# Machine-learning estimates for materials that may not exist

With ML-r2SCAN+rVV10 with HSE06 band edges, we obtain for Pm-3m RuAl (110)/Ima2 Ca2Al2O5 (010) (remark: this method failed a lab check) an n-SBH of 1.94 eV. Calculations on P4/nmm ZrSiS(001) on I4/mcm RbN3(100) with ML-r2SCAN+rVV10 with HSE06 band edges (remark: this method failed a lab check) yield an n-SBH of 3.06 eV.